Values estimated by a neural network for known or invented materials (not simulated directly).

compound; functional; remark; work of separation W_sep without relaxation [J/m²]
Al2O3 with an Al3Ir metal gate; ML-DFT-r2SCAN; a learned potential made the glass; 1.78